To the reader: each result here is what a machine-learned model estimates the named functional would give, not a calculation or measurement. Some random noise has been added.

As for Co (0001) in contact with LaScO$_{3}$ (100) (orthorhombic perovskite structure) across an interface containing hydrogen impurities at 3.6e14 cm⁻² (remark: not checked against measurements), the impurity-modified work of separation with surrogate DFT (r2SCAN) comes out at 1.38 J/m2.
The value we adopt for the surrogate r2SCAN+rVV10 relaxed work of separation (cost per unit area of detaching the film, with the impurity on the more favourable face) of Au (001) bonded to V-terminated VB$_{2}$ (0001) (aluminium diboride structure) with 9.7e14 carbon atoms per square centimetre in between (remark: this method has passed no lab check, and failed one on pairs that react) is about 1.54 J/m2.
The entry for an interface holding manganese at 11.0 atoms per nm² between Sn (100) and Nb-terminated Nb$_{2}$AlC (0001) (211 MAX structure) (remark: not checked against measurements) records the surrogate DFT (r2SCAN) relaxed work of adhesion as 2.9 J/m2.
At the surrogate r2SCAN+rVV10 level, the work of separation (relaxed separated slabs minus the joined interface, per unit area, with the impurity on its preferred side) for a layer of Al (001) on a substrate of TiSi$_{2}$ (111) (C54 structure) with carbon impurities at 9.6e14 cm⁻² sandwiched between them (remark: this method has passed no lab check, and failed one on pairs that react) is about 1.47 J/m2.
Surrogate r2SCAN+rVV10 | Au (111)/HfO$_{2}$ ($\bar{1}$11) (baddeleyite structure) with 2.3 sulfur atoms per square nanometre between film and substrate (remark: this method failed a lab check: a work of adhesion's change between two substrates) | film-substrate work of separation (including relaxation, with the impurity remaining on the surface where it is more stable) | 0.6 J/m2
If you need the work of separation after relaxation for W (110) on Nb$_{2}$O$_{5}$ (110) (B-type pentoxide structure) with 0.35 ML of sulfur where the two meet (remark: not checked against measurements), surrogate DFT (r2SCAN) gives 0.2 J/m2.
[surrogate r2SCAN+rVV10] The relaxed work of separation (cost per unit area of detaching the film, with the impurity on the more favourable face) for Ni (001) on RuO$_{2}$ (110) (rutile structure) with 11.5 atoms/nm² of sulfur between them (remark: this method has passed no lab check, and failed one on pairs that react) is 0.7 J/m2.
Applied to IrO$_{2}$ (100) (rutile structure) coated with Ag (001), with 2.4e14 carbon atoms per square centimetre at the boundary (remark: this method has passed no lab check, and failed one on pairs that react), surrogate r2SCAN+rVV10 gives the relaxed separation work (lower of the values for leaving the impurity on the film or on the substrate) as 1.55 J/m2.
Property: relaxed work of separation; system: the TiN (001)/LaPO$_{4}$ (010) (monazite structure) interface after the addition of a sheet density of 1.4e15 boron atoms per cm² (remark: this method failed a lab check: a work of adhesion's change between two substrates); surrogate r2SCAN+rVV10 value: about 0.7 J/m2.
